In place of calculations or measurements, all entries below give a machine-learned model's estimate of what the named method would yield. Some random noise has been added.

The work of separation after relaxation obtained with ML-predicted DFT-r2SCAN for an interface holding S at 2.3 atoms per nm² between Re(0001) and MgO(110) (remark: not checked against measurements) is about 0.68 J/m2.
The ML-predicted DFT-HSE06 result for the complex binding energy (neutral pair from neutral constituents, energy released on pairing) of a pair made of titanium in an interstitial position and boron at the zinc position in cubic ZnSe is about 1.7 eV.
Density functional theory with ML-predicted DFT-r2SCAN puts the relaxed separation work (lower of the values for leaving the impurity on the film or on the substrate) for the Cu(001)/V2C(111) interface after the addition of 1.1e15 atoms/cm² of F (remark: not checked against measurements) at 0.26 J/m2.
For a film of Cu(001) on C-ended WC(0001) with an amount of N equivalent to 0.62 ML at the interface (remark: not checked against measurements), ML-predicted DFT-r2SCAN gives the interfacial work of separation (both surfaces relaxed, impurity retained by the one that binds it more strongly) as 2.6 J/m2.
The value we adopt for the ML-predicted DFT-HSE06 binding energy (positive if they attract) (between neutral defects) of the B-Ni pair (B_{Ge}–Niᵢ) in germanium (Ge) is 1.2 eV.
